Ag₂FeGa₄Mg (P2/m)
functional: ML-r2SCAN+U
Debye sound velocity vD: 2.32 km/s

BiCoMo₂O₈ (P1)
functional: ML-r²SCAN
Debye sound velocity vD: 2.90 km/s

Ce4Cr4I3 (C2221)
functional: ML-r2SCAN+rVV10
Debye sound velocity vD: 2.14 km/s

CoGa₅Sc₃ (P6̄2m)
functional: ML-r²SCAN
Debye sound velocity vD: 3.86 km/s

GaMnO₆Sb (P4₂nm)
functional: ML-r2SCAN+U
Debye sound velocity vD: 4.89 km/s

Au₂MoPt₃ (P4/mmm)
functional: ML-r²SCAN
Debye sound velocity vD: 2.04 km/s

Al₃Pd₄Zn (R3)
functional: ML-r²SCAN
Debye sound velocity vD: 2.87 km/s

AsCr₂HK₂O₁₀ (P3₂)
functional: ML-r²SCAN
Debye sound velocity vD: 2.47 km/s

BaPd₂Sc (P4/mmm)
functional: ML-r²SCAN
Debye sound velocity vD: 1.99 km/s

TeNiPt3O8 (R-3m)
functional: ML-r2SCAN+U
Debye sound velocity vD: 2.73 km/s

Co₆Ir₃Li₄Ni₅ (Pmn2₁)
functional: ML-r²SCAN
Debye sound velocity vD: 2.96 km/s

Ni5PtAl6 (Immm)
functional: ML-r²SCAN
Debye sound velocity vD: 3.59 km/s

Ca₂Rh₃RuSi₄ (P4̄m2)
functional: ML-r²SCAN
Debye sound velocity vD: 3.99 km/s

KSe₂Sr₃Te₁₂Y₆ (I4̄2d)
functional: ML-r2SCAN+rVV10
Debye sound velocity vD: 2.28 km/s

B₄MgNbNi₉Sr₂ (R3̄m)
functional: ML-r²SCAN
Debye sound velocity vD: 3.19 km/s

H₃BO₃ (boric acid) (P3₂)
functional: ML-r2SCAN+rVV10
Debye sound velocity vD: 3.25 km/s

CdHgBi4Pd2O12 (P-1)
functional: ML-r²SCAN
Debye sound velocity vD: 2.15 km/s

B₁₂HoMg (C2)
functional: ML-r²SCAN
Debye sound velocity vD: 5.52 km/s

M-type CaFe₁₂O₁₉
functional: ML-r2SCAN+U
Debye sound velocity vD: 4.38 km/s

Sr5AsSe4 (Immm)
functional: ML-r²SCAN
Debye sound velocity vD: 2.70 km/s

Ca₂CuSn₄ (Amm2)
functional: ML-r²SCAN
Debye sound velocity vD: 2.33 km/s

AuMn₂Pd (Pca2₁)
functional: ML-r²SCAN
Debye sound velocity vD: 2.42 km/s

BiHo₄Rh (F4̄3m)
functional: ML-r²SCAN
Debye sound velocity vD: 1.93 km/s

YReO4 (C2/m)
functional: ML-r2SCAN+U
Debye sound velocity vD: 3.72 km/s